These calculated values have been blurred a little, so none is exact.

With approximate r2SCAN+rVV10 with HSE06 band edges, the n-type Schottky barrier for cubic ZrO2(111) contacted by orthorhombic TaB(001) (remark: this method failed a lab check: a barrier's change between two metals on one substrate) is 0.89 eV.
The approximate HSE06 functional places the (−/2−) defect level above the top of the valence band for Ga on Ge's site next to N on O's site in rutile GeO2 (P42/mnm) at about 2.4 eV.
The approximate r²SCAN prediction for the E_form(vacancy) of Re migration by the vacancy mechanism in Ir (Fm-3m, fcc, on Ir's site, paired with a vacancy of Ir) is about 1.36 eV.
The approximate r²SCAN result for the interfacial segregation energy relative to bulk InP of Zn incorporated on Ga or In sites at the In0.5Ga0.5As/InP(001) heterojunction interface (0.72×10¹⁴ atoms/cm²) is -0.09 eV.
For the H_i–N_O pair in β-Ga2O3 (C2/m) (remark: N_O–H_i(+5) may not be converged), the (5+/3+) defect level below the bottom of the conduction band at the approximate HSE06 level of theory is 3.4 eV.
Approximate HSE06 with spin–orbit coupling | Sb for Si in plane 4 (site 6, with 4 Si as neighbours) at a contact of amorphous Ti0.50Si0.50 on Si, wide sample 6 | change in electron barrier height (ΔΦ_B,n) | about -0.37 eV
Based on approximate r2SCAN (VASP, on a learned potential's structure, coarse mesh, spin orbit: True), the grain boundary segregation energy per defect for a Σ3(112) grain boundary in W with H at interstitial site 3 and substitutional P at the tight site is estimated at about -0.59 eV.
In the case of In substituting for Ge or Si at the Si0.75Ge0.25/Si(001) heterointerface (1.69×10¹⁴ atoms/cm²) (remark: the alloy is an ordered stand-in), the energy to move the dopant from the silicon interior to the Si0.75Ge0.25 interior from approximate HSE06 is about -0.34 eV.
Entry for the Zr(0001)/1L α-In2Se3 (octahedral In down) junction (remark: the sheet didn't stay whole): approximate r2SCAN+rVV10 W_ad (unrelaxed) = about 6.05 J m⁻².
The approximate r²SCAN functional places the E_rel (lowest found at r = 3.15 Å, q = 0, zero at the nearest pair) for Mg on Si's site next to S on C's site in 4H-SiC (P63mc) at 0.56 eV.
The upper-bound estimate of the three-dimensional migration energy barrier obtained with approximate r²SCAN for phosphorus diffusing interstitially in HfO2 (P21/c, monoclinic, -1 charge state) is about 2.27 eV.
For hydrogen diffusing interstitially in SnO2 (P42/mnm, rutile, +1 charge state), the approximate r²SCAN upper-bound estimate of the three-dimensional migration energy barrier is about 1.35 eV.
System: C on O's site next to In on Hf's site in monoclinic HfO2 (P21/c); functional: approximate HSE06; metastable (2−/3−) defect level below the bottom of the conduction band: about 2.12 eV.
